# Predictions of a model fitted to DFT for real and hypothetical materials (not calculations)

At the ML-r2SCAN+rVV10 level, Cs3GeSe3 (space group #15) shows a G-modulus of 9 GPa. According to ML-r2SCAN+rVV10, CaCl2(010) grown on MnF2(101) (remark: this method failed a lab check) has an interfacial work of separation of 0.8 J/m². According to ML-HSE06 with spin-orbit coupling where it matters, over all directions, Sr4GeTe2 (space group #122) (carriers: electrons) has an electron band mass of 0.6 m_0. According to ML-r2SCAN+rVV10, a-Si0.96Ta0.04OxNy (N/(N+O) = 0.59) (remark: a learned potential made the glass) has a ΔE_form of -1.7 eV per atom. According to ML-r2SCAN+rVV10, a-Al0.64Ti0.19Hf0.17O1.68 (remark: a learned potential made the glass) has a volumetric mass density of 4.7 g cm⁻³. At the ML-r2SCAN with hybrid band edges level, the a-Al0.7Sn0.3O1.65/SiGe3 interface (remark: a learned potential made the glass; this method failed a lab check) shows a CBO (barrier for electrons) of 0.6 eV. According to ML-r²SCAN, BaScCuGe3 (space group #69) has a plasma energy of 2.9 eV. According to ML-r2SCAN+rVV10 with HSE06 band edges, a KErS2(0001)/K2SnCl6(110) stack (remark: 4f levels left out) has a VBM of the film relative to the substrate of 3.2 eV. At the ML-r²SCAN level, the (112) facet of SnHg3 (space group #139) shows an E_ads(H) from r2SCAN of 0.5 eV. At the ML model of a dielectric-dependent hybrid + spin-orbit coupling level, the β-AlInxGa1−xO3 (x = 0.25)–β-(AlxIn1−x)2O3 (x = 0.75) heterointerface, pseudomorphic on β-Al0.75Ga1.25O3(001) (remark: this method failed a lab check) shows a VBM of the first layer relative to the second layer of 0.1 eV. At the ML-r2SCAN+rVV10 level, Ag2Ga2Te3Se (space group C2) shows a hole effective mass of 0.4 m_0. According to ML-r2SCAN+rVV10 and HSE06, CsMnAs (space group #129) has a high-frequency dielectric constant of 7.0. According to ML-r2SCAN+rVV10, Zn4Se3S (space group Pmn21) (remark: without LO-TO splitting) has a highest-frequency Γ mode without LO–TO splitting of 303 cm^-1. At the ML-r2SCAN with HSE06 band edges level, Na_Mg in MgS (space group #225) (at the allowed chemical potentials that minimize its formation energy) (remark: further charges may be stable) shows a formation energy with the Fermi level at midgap of -0.4 eV. According to ML-r²SCAN, Pr3ReO8 (space group #14) has a bulk modulus K of 122 GPa. According to ML-r2SCAN with hybrid band edges, the a-Ta0.9Sc0.1O2.4/WSe2 monolayer interface (remark: a learned potential made the glass; this method failed a lab check) has a CBO (barrier for electrons) of 0.4 eV.